Machine-learning estimates, not calculations

Q: What does ML-predicted r2SCAN+rVV10 give for P-6m2 WN(10-10) on Fm-3m CaSe(100) (remark: this method failed a lab check: work of separation)?
A: The separation work is 0.62 J/m^2.

Task: estimate the ML-predicted r2SCAN+rVV10 result for orthorhombic W₂C (010) grown on paraelectric BaAl₂O₄ (0001) (remark: this method failed a lab check: work of separation).
Answer: separation work 2.4 J/m^2

Q: What does ML-predicted r2SCAN+rVV10 give for Ibam Ti6Ge5(110) on P21/m ZrS3(001) (remark: this method failed a lab check: work of separation)?
A: The separation work is 2.05 J/m^2.

Q: What does ML-predicted r2SCAN+rVV10 give for fcc Ag (100) grown on orthorhombic ScSi (001)?
A: The separation work is 1.77 J/m^2.